Estimated by a model fitted to DFT

Crystal	Method	Remark	Work of separation [J/m²]
B32 LiGa(110)/rhombohedral GeTe(112̄0) interface	ML-estimated r2SCAN+rVV10	this method failed a lab check: work of separation	0.95